Formula  Space group  System  Theory  ΔE for site exchange of a nearby atom pair [eV]
Ga6Si4O17  P2/c  Si and Ga on each other's sites, charge: 0  ML-r²SCAN  1.27
Ti3Ga  P63/mmc  Ga and Ti on each other's sites, charge: 0  ML-r²SCAN  1.38